ML estimates for materials that may not exist (not simulated directly)

V(100)–monolayer PtTe₂ interface; ML-r²SCAN+rVV10 with HSE06 band edges (remark: this method failed a lab check); electron barrier: 1.3 eV
SrGa2Cl8 [P2/c]; ML-r²SCAN+rVV10; formation energy: -1.8 eV/atom
Pd₈W [#139]; ML-r²SCAN; formation energy: -0.1 eV/atom
Al₀.₅₈Ga₀.₄₂O₀.₈₆N₀.₄₂ glass; ML-r²SCAN (remark: a learned potential made the glass); formation energy: -2.1 eV/atom
zinc metagermanate [#162], fluorine on the oxygen site; ML-HSE (remark: further charges may be stable); transition level above valence band (0/-1): 4.2 eV
Cd2Zn5I12 [P21/m]; ML-r²SCAN+rVV10; mean electron effective mass: 0.6 m_e
Pd3B on Ga2AsSb(110); ML-r²SCAN with HSE06 band edges (remark: this method failed a lab check); electron barrier: 0.2 eV
Sr₂Sn(001)/PdSe(001) stack; ML-r²SCAN+rVV10 (remark: this method failed a lab check); work of separation: 2.0 J/m²
RhPd₆Ag₃Mg₂ [#166]; ML-r²SCAN; shear modulus: 44 GPa
Cr₂CuSe₄ [#227]; ML-GGA-PBEsol; phonon-limited resistivity at 300 K: 76 μΩ cm
ZnRh₆Cr [#123], Cr–Rh exchange defect, charge: 0; ML-r²SCAN; energy to exchange two nearby atoms: 0.2 eV
Bi₂O₃-MgO glass (molar ratio 38.9:61.1); ML-r²SCAN+rVV10 (remark: a learned potential made the glass); formation energy: -1.9 eV/atom
Te₅₁Ge₃₄Sn₁₅ glass; ML-r²SCAN (remark: a learned potential made the glass); static dielectric constant: 38
InCoMgO₄ [#11]; ML-r²SCAN+U; estimated band gap: 2.1 eV
zinc metaphosphate [#136], nitrogen on the oxygen site; ML-HSE (remark: further charges may be stable); transition level above valence band (+1/0): 0.1 eV
Sr7Hf2NiN8 [Pccn], (100) surface, from the bulk band edges; ML-HSE; ionization energy: 2.8 eV
SiO₂-La₂O₃-TiO₂ glass (molar ratio 70.3:9.9:19.8); ML-HSE (remark: a learned potential made the glass); estimated gap with tail states: 4.8 eV
Te₅₄Sb₂₇In₁₉ glass; ML-r²SCAN+rVV10 (remark: a learned potential made the glass); Young's modulus: 24 GPa
SiO₂-B₂O₃-P₂O₅-ZnO glass (molar ratio 64.5:18.7:10.3:6.5); ML-r²SCAN (remark: a learned potential made the glass); static dielectric constant: 4.1
Sc₂SiSe [#166]; ML-r²SCAN (remark: without LO-TO splitting); highest zone-center phonon frequency: 329 cm-1
ThCaO₃ [#36]; ML-r²SCANh (remark: without LO-TO splitting); highest zone-center phonon frequency: 617 cm-1
In₀.₀₆₂₅Al₀.₆₂₅Ga₀.₃₁₂₅N/InₓGa₁₋ₓN (x = 0.25) heterojunction, pseudomorphic on AlN(0001); ML-HSE06 + spin-orbit coupling (remark: this method failed a lab check); hole barrier from the first layer into the second: -0.7 eV
R-3m Bi2Te3(0001) on Pm-3m LaSn3(111); ML-r²SCAN+rVV10 (remark: this method failed a lab check); work of separation: 0.6 J/m²
BiRh2Te3 [Pc], (010) surface; ML-r²SCAN; adsorption energy of CH3 by r2SCAN: 0.7 eV